Properties predicted by machine learning for known or invented materials

## P6222 TaGe2(0001) on Cmc21 Rb2S3(100)
ML-r²SCAN+rVV10 results
remark: this method failed a lab check
work of separation: 1.28 J/m²